KNbO<sub>3</sub> in R3c was studied in ML-r2SCANh, where its static relative permittivity equals 36.
CrErIrO<sub>6</sub> in P-31c was studied in ML-r2SCAN+U and HSE06, where its static relative permittivity equals 21.
Within ML-DFT-r2SCAN, Ge<sub>2</sub>O<sub>7</sub>Pb<sub>2</sub>Rb<sub>2</sub> in P-3 is found to have a static relative permittivity of 9.
Within ML-DFT-r2SCAN, SiPN3 in Cc is found to have a static relative permittivity of 7.